Machine-learning estimates (not first-principles results):

Q: What does ML-HSE06 with spin–orbit coupling give for the junction between In₀.₁₈₇₅Al₀.₂₅Ga₀.₅₆₂₅As and In₀.₄₃₇₅Al₀.₅₆₂₅As₀.₅P₀.₅, pseudomorphic on Al₀.₃₇₅Ga₀.₆₂₅P(001) (remark: this method failed a lab check)?
A: The conduction band offset Ec(second layer) − Ec(first layer) is -0.26 eV.

Task: estimate the ML-HSE06 with spin–orbit coupling result for Si0.5Ge0.5/Si0.71875Ge0.28125 on Si(001) (remark: this method failed a lab check).
Answer: conduction band offset Ec(second layer) − Ec(first layer) -0.09 eV

Q: What does ML-HSE06 with spin–orbit coupling give for Zn0.625Mg0.375Se0.6875Te0.3125/In0.1875Al0.8125As on InP(001) (remark: this method failed a lab check)?
A: The conduction band offset Ec(second layer) − Ec(first layer) is 0.06 eV.

Task: estimate the ML-HSE06 with spin–orbit coupling result for the junction between InGaAs (50% In) and Al₀.₇₅Ga₀.₂₅As₀.₈₁₂₅P₀.₁₈₇₅, pseudomorphic on GaP(001) (remark: this method failed a lab check).
Answer: conduction band offset Ec(second layer) − Ec(first layer) 0.19 eV

Task: estimate the ML-HSE06 with spin–orbit coupling result for the junction between CdS and GaAsP (37.5% P), pseudomorphic on CdSe(110) (remark: this method failed a lab check).
Answer: conduction band offset Ec(second layer) − Ec(first layer) -0.07 eV

Q: What does ML-HSE06 with spin–orbit coupling give for the junction between GeSn (9.375% Sn) and Si₀.₀₆₂₅Ge₀.₈₄₃₇₅Sn₀.₀₉₃₇₅, pseudomorphic on GaAs(001) (remark: this method failed a lab check)?
A: The conduction band offset Ec(second layer) − Ec(first layer) is 0.05 eV.

Task: estimate the ML-HSE06 with spin–orbit coupling result for Si0.03125Ge0.96875/Si0.25Ge0.6875Sn0.0625 on Ge(110) (remark: this method failed a lab check).
Answer: conduction band offset Ec(second layer) − Ec(first layer) 0.01 eV

Q: What does ML-HSE06 with spin–orbit coupling give for the junction between AlP and In₀.₀₆₂₅Al₀.₄₃₇₅Ga₀.₅As, pseudomorphic on GaAs(001) (remark: this method failed a lab check)?
A: The conduction band offset Ec(second layer) − Ec(first layer) is 0.67 eV.

Task: estimate the ML-HSE06 with spin–orbit coupling result for the junction between In₀.₁₂₅Al₀.₆₈₇₅Ga₀.₁₈₇₅N and AlN, pseudomorphic on In₀.₃₁₂₅Al₀.₆₈₇₅N(0001) (remark: this method failed a lab check).
Answer: conduction band offset Ec(second layer) − Ec(first layer) 0.89 eV

Q: What does ML-HSE06 with spin–orbit coupling give for Al0.5625Ga0.4375As/GaAs0.875Sb0.125 on GaAs(001) (remark: this method failed a lab check)?
A: The conduction band offset Ec(second layer) − Ec(first layer) is -0.36 eV.

Task: estimate the ML-HSE06 with spin–orbit coupling result for In0.125Al0.125Ga0.75P/In0.125Al0.875As0.125P0.875 on GaAs(110) (remark: this method failed a lab check).
Answer: conduction band offset Ec(second layer) − Ec(first layer) -0.24 eV

Q: What does ML-HSE06 with spin–orbit coupling give for Cd0.125Mg0.875S/In0.25Al0.75P on In0.125Ga0.875As(001) (remark: this method failed a lab check)?
A: The conduction band offset Ec(second layer) − Ec(first layer) is -0.34 eV.